# ML estimates for real and hypothetical materials (not first-principles results)

* rhombohedral lead potassium sulfate (K<sub>2</sub>Pb(SO<sub>4</sub>)<sub>2</sub>) (R-3m, #166), nitrogen atom occupying an oxygen lattice site (N<sub>O</sub>): ML-HSE06 (remark: further charges may be stable) (0/−) CTL above the VBM 2.05 eV
* monoclinic RbYHgO<sub>3</sub> (P2<sub>1</sub>/m, #11), (011) facet, from the bulk band edges: ML-r2SCAN VBM depth below vacuum 4.24 eV
* monoclinic Co<sub>4</sub>Si<sub>5</sub> (P2<sub>1</sub>/m, #11): ML-r2SCAN plasma frequency 3.29 eV
* monoclinic Ba<sub>6</sub>PdN (C2/m, #12): ML-r²SCAN+rVV10 predicted E<sub>gap</sub> 0.00 eV
* orthorhombic Y<sub>2</sub>ScMnSiGe<sub>2</sub> (Pmm2, #25): ML-r2SCAN bulk modulus B 88 GPa
* Sr3MnTa2O9 (P-3m1), (10-10) surface, from the bulk band edges: ML-r²SCAN+U VBM depth below vacuum 4.00 eV
* amorphous Si<sub>0.14</sub>Sb<sub>0.3</sub>Se<sub>0.25</sub>S<sub>0.31</sub>: an ML model of a learned potential ρ<sub>mass</sub> 3.82 g/cc
* tetragonal LiSc<sub>4</sub>Ni<sub>3</sub> (I4/mmm, #139), neutral nickel vacancy (V<sub>Ni</sub>), nickel chemical potential at its upper limit: ML-r2SCAN defect formation enthalpy ΔH<sub>f</sub> 1.21 eV
* amorphous Zr<sub>0.87</sub>Ta<sub>0.13</sub>O<sub>2.06</sub>: ML-r2SCAN (remark: a learned potential made the glass) static dielectric constant 23.8
* monoclinic tungstia (WO<sub>3</sub>) (P2<sub>1</sub>/c, #14), (001) facet, from the bulk band edges: ML-HSE06 VBM depth below vacuum 9.01 eV
* amorphous Ag64B36 oxide: ML-r²SCAN+rVV10 (remark: a learned potential made the glass) formation energy per atom (E<sub>form</sub>) -1.38 eV atom⁻¹
* NbAl (P213), (100) surface: ML-PBEsol vacuum work function 4.13 eV
* tetragonal Ba<sub>2</sub>MgSn<sub>3</sub>Ge<sub>4</sub> (P-4m2, #115): ML-r2SCAN predicted E<sub>gap</sub> 0.00 eV
* orthorhombic ytterbium dioxide (YbO<sub>2</sub>) (Cmcm, #63): ML-r²SCAN+U bulk modulus B 153 GPa
* orthorhombic AgAlSiS<sub>4</sub> (Imma, #74): an ML model of an optimally tuned hybrid with spin-orbit coupling predicted E<sub>gap</sub> 2.45 eV
* trigonal Ac<sub>6</sub>Cu<sub>14</sub>P<sub>3</sub>Se<sub>11</sub> (P3, #143): ML-r2SCAN G 33.8 GPa